Predictions of a model fitted to DFT for real and hypothetical materials:

[ML-r²SCAN+rVV10] amorphous 89.4HfO2–6.4Y2O3–4.3TiO2 (mol%) (remark: a learned potential made the glass): Young modulus = 145 GPa
[ML-r²SCAN+rVV10] amorphous As49Ge10Se41 (remark: a learned potential made the glass): Young modulus = 18.8 GPa